Estimates, from a fitted model

Table. ML-estimated highest optical mode frequency [cm⁻¹].
ordered I3KRb 130
Co0.1Bi1.95Sb0.05Se3 180
SrTeS3 370
NdAsS4 440
RbInH8N4 3300
K2AgBiCl6 280
SrClO4 1000
LiH3Si3N3BrO3 2400
SiTe4 470
Ba3P2CuO9 (P-3m1, No. 164) 1100
GdAl3Sc4O12 790
Ca3PBr3 250
YbVSe4 (I41/amd) 310
Sr2Sc3TiSbO11 790
CuWF6 (P-1, No. 2) 630
NdMoO3 640
KLaMo2O8 910
AlFe2WCl3O15 1100
NaZr2Ag3O6 680
CaGeH2O4 2200
NiSb3 230
RbNbSi3S9 (P-6c2, No. 188) 650
Cs4AgP21 580
Zn3SiW3O14 1000
Al2C9N14 2600
Li2GeTe3 360
RbNi4B3O9 1300
Pb0.97Mn0.03S 78
Gd2Ge6Sb8O27 870
TbInS3 340
CuP2O4 1200
Ta4CrC4 760